ML estimates for real and hypothetical materials

1. Ca4ZrC9 in Im-3m: ML-r2SCAN meta-GGA incompressibility 111 GPa
2. Hf3TiGe4O12 in P1: ML-r2SCANh (remark: without LO-TO splitting) highest-frequency Γ mode without LO–TO splitting 809 1/cm
3. Zn2GeS2 in Imm2, (310) surface: ML-r2SCAN+rVV10 surface energy γ 0.7 J/m2
4. Al3Ga2Sn2 in No. 2: ML-r2SCAN meta-GGA ħω_p 7.8 eV
5. (P2O5)0.515(TiO2)0.303(SiO2)0.106(HfO2)0.076 glass: ML-r2SCAN+rVV10 (remark: a learned potential made the glass) Young's modulus (Y) 63 GPa
6. Mg3Au4 in R-3m: ML-r2SCAN meta-GGA electrical resistivity at 300 K 7 μΩ-cm
7. Fr3Rb6Br2Cl6F in R3m: ML-r2SCAN+rVV10 effective mass of holes 7 m_e
8. AgAuAl2Te4 in I-42m, Ag on Au's site, in the growth that favours it most: ML-r2SCAN+rVV10 with HSE06 band edges (remark: further charges may be stable) formation energy with the Fermi level at midgap 0.0 eV
9. CaMgMnB3Te8 in No. 160: ML-r2SCAN meta-GGA G 10 GPa
10. ScAg3In in No. 63: ML-r2SCAN meta-GGA predicted E_g 0.0 eV
11. KSr3IrO6 in No. 15: ML-r2SCAN and HSE06 total (electronic + ionic) dielectric constant 12
12. (K2O)0.87(Nb2O5)0.13 glass: ML-r2SCAN+rVV10 (remark: a learned potential made the glass) density (d) 3.3 g cm⁻³